Machine-learning estimates, not calculations

{"compound": "cubic Fe(110)/hexagonal MgB2(10-11)", "method": "ML-r²SCAN+rVV10", "interface separation energy [J m-2]": 3.66}
{"compound": "hexagonal Ru(10-10)/face-centered cubic Au(111)", "method": "ML-r²SCAN+rVV10", "interface separation energy [J m-2]": 3.34}
{"compound": "hexagonal Tm(10-11)/cubic LaZn(110)", "method": "ML-r²SCAN+rVV10", "interface separation energy [J m-2]": 2.05}
{"compound": "4H-CdBr2(0001) [4H polytype]/hexagonal Al5C3N(0001)", "method": "ML-r²SCAN+rVV10", "interface separation energy [J m-2]": 0.28}
{"compound": "monoclinic NbTe2(10-1)/orthorhombic V6Si5(010)", "method": "ML-r²SCAN+rVV10", "interface separation energy [J m-2]": 1.37}
{"compound": "cubic LiZn(111)/cubic YZn(111)", "method": "ML-r²SCAN+rVV10", "interface separation energy [J m-2]": 1.79}
{"compound": "face-centered cubic Pb(111)/orthorhombic MoGe2(001)", "method": "ML-r²SCAN+rVV10", "interface separation energy [J m-2]": 2.08}
{"compound": "inverse perovskite Ti3InN(111)/hexagonal NbN(10-11)", "method": "ML-r²SCAN+rVV10", "interface separation energy [J m-2]": 3.73}
{"compound": "cubic CsHgF3(100)/orthorhombic LaFeO3(100)", "method": "ML-r²SCAN+rVV10", "interface separation energy [J m-2]": 1.68}
{"compound": "orthorhombic Ni2Si(001)/hexagonal SrAg5(10-10)", "method": "ML-r²SCAN+rVV10", "interface separation energy [J m-2]": 2.26}
{"compound": "orthorhombic AlO2H(100)/hexagonal SrAgP(10-10)", "method": "ML-r²SCAN+rVV10", "interface separation energy [J m-2]": 0.44}
{"compound": "cubic BaSnO3(100)/matlockite-type NdOCl(001)", "method": "ML-r²SCAN+rVV10", "interface separation energy [J m-2]": 0.62}
{"compound": "fcc Cu(111)/orthorhombic YGe(111)", "method": "ML-r²SCAN+rVV10", "interface separation energy [J m-2]": 2.35}
{"compound": "tetragonal SrNb4O6(001)/cubic CrN(100)", "method": "ML-r²SCAN+rVV10", "remark": "this method failed a lab check: work of separation", "interface separation energy [J m-2]": 2.58}
{"compound": "orthorhombic perovskite SrNbO3(010)/orthorhombic Cr3C2(001)", "method": "ML-r²SCAN+rVV10", "interface separation energy [J m-2]": 3.56}
{"compound": "orthorhombic Ru5Si3(010)/trigonal ZrTe2(0001)", "method": "ML-r²SCAN+rVV10", "interface separation energy [J m-2]": 1.46}